Calculated results with some random noise added

approximate HSE predicts that the complex formed by Be replacing Ga and F in an interstitial position in wurtzite GaN (remark: Be_Ga–F_i can rearrange into a lower defect; F_i can rearrange into a lower defect) has a binding energy (positive if they attract) (Be_Ga(-1) + F_i(+1) → Be_Ga–F_i(0)) of 2.06 eV.
approximate HSE predicts that the complex formed by S replacing O and an O vacancy defect in alpha-quartz O2Si (remark: S_O–v_O(+2) has rearranged away from the named sites; S_O–v_O(+2) may not be converged) has a transition level above valence band (+2/0) of 3.27 eV.
approximate HSE gives the complex formed by Ca replacing Al and Mg replacing Al in α-Al2O3 (R-3c) a binding energy (positive if they attract) (Ca_Al(0) + Mg_Al(-1) → Ca_Al–Mg_Al(-1)) of -0.01 eV.
approximate HSE predicts that the complex formed by antisite C on the Si sublattice and O replacing C in 4H-CSi has a binding energy (positive if they attract) (C_Si(0) + O_C(+2) → C_Si–O_C(+2)) of 1.63 eV.
approximate HSE gives the complex formed by Mg replacing Zr and Si replacing Zr in baddeleyite (O2Zr) a binding energy (positive if they attract) (Mg_Zr(-2) + Si_Zr(0) → Mg_Zr–Si_Zr(-2)) of 0.74 eV.
approximate HSE predicts that the complex formed by Li replacing Ga and Zr replacing Ga in monoclinic Ga2O3 has a binding energy (positive if they attract) (Li_Ga(+1) + Zr_Ga(+1) → Li_Ga–Zr_Ga(+2)) of -0.4 eV.
approximate HSE gives the complex formed by C replacing N and an Al vacancy defect in wurtzite AlN (remark: C_N–v_Al(+2) can rearrange into a lower defect; C_N–v_Al(+2) may not be converged; C_N–v_Al can rearrange into a lower defect) a transition level above valence band (+2/-2) of 2.13 eV.
approximate HSE predicts that the complex formed by Ba replacing Hf and H in an interstitial position in monoclinic HfO2 (P21/c) has a transition level above valence band (-1/-3) of 4.52 eV.